Estimates, from a fitted model

For each compound: ML-estimated ε_0; ML-estimated Debye temperature Θ_D [kelvin]; ML-estimated fundamental gap [electron volts]; ML-estimated bulk modulus [gigapascals]
NaPCS = 7.8, 221, 3.17, 17.6
BaTeMo1.92S0.08O9 = 18.9, 291, 3.11, 53
CaBiO(NbO4) = 37.6, 365, 3.29, 84
RuOSe = 17.3, 455, 1.18, 201
Er3Ag4Hg2P3O16 = 12.1, 286, 3.12, 104
Rb3Bi9B8O27 [P-62m] = 18.9, 271, 3.13, 48.0
KNdW1.98S0.02O8 = 12.3, 315, 4.29, 100
Ba2Sr3Nb4O15 = 56, 411, 3.81, 113
RbP3I9Br = 8.7, 107, 2.22, 10.7
NdYO3 = 21.9, 445, 5.39, 149
IrF4 = 4.78, 212, 1.27, 31.6
Li3In0.05P0.95O4 = 6.0, 639, 7.33, 66
Ca4ScB3O10 = 10.7, 566, 6.10, 101
Pb0.29Cd0.71F2 = 12.1, 279, 5.99, 81
ZrBr4 [P2/c] = 6.0, 126, 3.65, 10.6
Ba4GdB3O10 = 11.8, 337, 5.44, 82